Estimates from a network trained on simulations (not first-principles results)

Compound & Space group & Method & Result \\
\hline
Ba2Zn4Al3In & P-4m2 & ML-r2SCAN meta-GGA & spin-orbit-corrected cohesive energy E_coh 2.6 eV atom⁻¹ \\
ThTiCu2Se6 & P2_1/m, #11 & ML-r2SCAN+rVV10 & imaginary part of the dielectric constant due to interband transitions at 3 eV 9 \\
TaVN2 & P6_3/mmc, #194 & ML-r2SCAN meta-GGA & sound velocity vT (shear mode) 4.3 km/s \\
BaNaF3 & Pmn21 & ML-r2SCAN shifted to the HSE06 gap & ideal solar cell efficiency for a 0.5 μm thick absorber with direct absorption only 0 % \\
Zr8Y2C3S3 & P-3m1, #164 & ML-r2SCAN meta-GGA & luminous transmittance T_lum for a 10 nm thin film 36 % \\
CaTi2GeO6 & Amm2, #38 & ML-r2SCAN + SOC & valence-band spin splitting 0.0 meV \\
Sc5As4 & Cmce & ML-r2SCAN+rVV10 & ZPE 33 meV/atom \\
Na4Ta3Ti4AsO20 & P-3m1, #164 & ML-r2SCAN shifted to the HSE06 gap & refractive index n (λ → ∞) 2.1 \\